Within ML-r2SCAN+rVV10, YSnSe (space group Pnma, #62) is found to have a cohesion energy calculated with SO coupling of 4.77 eV/atom. Within ML-r2SCAN meta-GGA, CuAu3Zn2 (space group Cmmm, #65) is found to have a cohesion energy calculated with SO coupling of 3.11 eV/atom. ScPd2Sb (space group R-3m, #166) was studied in ML-r2SCAN meta-GGA, where its cohesion energy calculated with SO coupling equals 4.54 eV/atom. Ru(SCN)2 (space group C2/m, #12) was studied in ML-r2SCAN+rVV10, where its cohesion energy calculated with SO coupling equals 5.28 eV/atom. Within ML-r2SCAN meta-GGA, Mg4RhIrIn2 (space group P-6m2, #187) is found to have a cohesion energy calculated with SO coupling of 3.27 eV/atom. Within ML-r2SCAN meta-GGA, Zr2Rh9Al (space group P4/mmm) is found to have a cohesion energy calculated with SO coupling of 5.84 eV/atom. PtS (space group R-3m, #166) was studied in ML-r2SCAN+rVV10, where its cohesion energy calculated with SO coupling equals 4.76 eV/atom. Within ML-r2SCAN meta-GGA, Mg2TeO5 (space group C2/c, #15) is found to have a cohesion energy calculated with SO coupling of 4.57 eV/atom. Within ML-r2SCAN meta-GGA, La2Co2Sn (space group C2/c, #15) is found to have a cohesion energy calculated with SO coupling of 4.27 eV/atom. Within ML-r2SCAN+rVV10, HCl (space group C2/c, #15) is found to have a cohesion energy calculated with SO coupling of 2.46 eV/atom. Within ML-r2SCAN meta-GGA, Sc6RuGa5 (space group Cmmm) is found to have a cohesion energy calculated with SO coupling of 4.32 eV/atom. Te5IrAu2 (space group Pbam, #55) was studied in ML-r2SCAN meta-GGA, where its cohesion energy calculated with SO coupling equals 3.13 eV/atom. Within ML-r2SCAN meta-GGA, K4ScSbO6 (space group C2, #5) is found to have a cohesion energy calculated with SO coupling of 4.44 eV/atom. Within ML-r2SCAN meta-GGA, Mg5Zr3AgPt11 (space group F-43m, #216) is found to have a cohesion energy calculated with SO coupling of 5.13 eV/atom. BaAgIn2 (space group R3m, #160) was studied in ML-r2SCAN meta-GGA, where its cohesion energy calculated with SO coupling equals 2.79 eV/atom. ordered Hf0.75Zr0.25As (space group P3m1, #156) was studied in ML-r2SCAN meta-GGA, where its cohesion energy calculated with SO coupling equals 5.60 eV/atom.